# Surrogate-model predictions for real and hypothetical materials

the Al$_{0.5}$In$_{0.5}$As/GaSb$_{0.75}$As$_{0.25}$ heterojunction, strained to InP (001) was studied in ML-HSE06 + SOC (remark: this method failed a lab check), where its electron barrier from In$_{0.5}$Al$_{0.5}$As into GaAs$_{0.25}$Sb$_{0.75}$ equals 0.14 eV.